Calculated results with some random noise added

approximate HSE gives substitutional C on the O site next to substitutional Ga on the Hf site (CO–GaHf) in monoclinic ordered Hf0.5Zr0.5O2 (space group Pc, no. 7) (an ordered alloy) (remark: the host may rearrange around C_O–Ga_Hf(+5); C_O–Ga_Hf(+5) may not be converged; the host may rearrange around C_O(+6); C_O(+6) may not be converged) an E_bind for C_O^{••••••} + Ga_Hf′ → (C_O-Ga_Hf)^{•••••} (positive = bound) of 2.85 eV.

approximate HSE gives substitutional B on the Ge site next to a vacant Ge site (BGe–VGe) in zinc-blende Si0.5Ge0.5 (an ordered alloy) (remark: B_Ge–v_Ge(0) can rearrange into a lower defect; v_Ge(0) can rearrange into a lower defect) an E_bind for neutral defects (positive = bound) of 0.55 eV.

approximate HSE gives substitutional C on the S site next to substitutional C on the S site (CS–CS) in molybdenite (molybdenum(IV) sulfide) (space group P63/mmc, no. 194) an E_bind for C_S^{×} + C_S^{×} → (C_S-C_S)^{×} (positive = bound) of 0.44 eV.

approximate HSE predicts that substitutional La on the Zr site next to substitutional Y on the Zr site (LaZr–YZr) in baddeleyite (zirconium oxide) (remark: the host may rearrange around La_Zr–Y_Zr(+2); the host may rearrange around La_Zr(+1); the host may rearrange around Y_Zr(+1)) has an E_bind for La_Zr^{•} + Y_Zr^{•} → (La_Zr-Y_Zr)^{••} (positive = bound) of 0.8 eV.